Machine-learning estimates, not calculations

compound	method	ideal work of separation (W_sep) [J/m^2]
P4/mmm platinum manganese (101) covered by Pm-3m tetrairon nitride (110)	ML-predicted r²SCAN+rVV10	3.6
Pm-3m CuAu3(100) on P63/mmc Lu(10-10)	ML-predicted r²SCAN+rVV10	3.87